Approximate values: calculated results with some random noise added.

Result for β-Al0.5Ga1.5O3/β-Al1.5Ga0.5O3 on β-Al1.5Ga0.5O3(001), approximate dielectric-dependent hybrid + SOC level, CBO (β-Al$_{1.5}$Ga$_{0.5}$O$_{3}$ − β-Al$_{0.5}$Ga$_{1.5}$O$_{3}$): about 1.2 eV.
For P63/mmc BN(0001) on P4/nmm CaHI(001), the CBO (BN − CaHI) expected from approximate r²SCAN+rVV10 with HSE06 band edges is about 1.45 eV.
Approximate DFT (r2SCAN) | Ga$_{\mathrm{i}}$ migration in zircon-type ZrSiO$_{4}$ (+3 charge state) | upper limit of the migration energy for three-dimensional diffusion | about 1.8 eV
For interstitial H next to a N-on-O substitution in rock-salt magnesia (remark: N_O–H_i(+4) may not be converged), approximate hybrid DFT (HSE06) gives the metastable (4+/3+) thermodynamic transition level below the conduction band edge as 5.79 eV.
As for a Li-on-Mg substitution next to a Li-on-Mg substitution in magnesia (Fm$\bar{3}$m), the (−/2−) thermodynamic transition level above the valence band edge with approximate hybrid DFT (HSE06) comes out at 0.5 eV.
With approximate DFT (r2SCAN), the relative energy when substituting for Ga in the first GaAs atomic layer (main interface site = 0) for substitutional Mg on the Ga or In site at the In$_{0.25}$Ga$_{0.75}$As/GaAs(001) heterointerface (at a coverage of 1.56 × 10¹⁴ atoms cm⁻²) is 0.18 eV.
Entry for He$_{\mathrm{i}}$ migration in diamond-cubic germanium (neutral): approximate hybrid DFT (HSE06) migration energy (E$_{m}$) for three-dimensional transport = 0.71 eV.
The value we adopt for the approximate dielectric-dependent hybrid + SOC CBO (BaZr$_{0.75}$Ti$_{0.25}$O$_{3}$ − LaScO$_{3}$) of LaScO$_{3}$/BaTi$_{0.25}$Zr$_{0.75}$O$_{3}$ (substrate: BaZr$_{0.75}$Ti$_{0.25}$O$_{3}$(001)) (remark: this method failed a lab check: barrier for electrons) is -1.93 eV.
This section concerns the MoSTe/WTeSe vdW heterojunction, whose CBO (MoSTe − WTeSe) in approximate r²SCAN+rVV10 with HSE06 band edges is 0.34 eV.
If you need the Arrhenius activation energy for diffusion for V$_{\mathrm{Au}}$-mediated Ga$_{\mathrm{Au}}$ diffusion in fcc gold, approximate DFT (r2SCAN) gives 0.7 eV.
